Machine-learning estimates, not calculations

At the ML-predicted hybrid DFT (HSE06) level, the K(C)–K(i) center in 4H-carborundum (#186) shows a complex binding energy for (K(C)–K(i))^3+ formed from K(C)^2+ + K(i)^1+ (positive if bound) of -0.17 eV.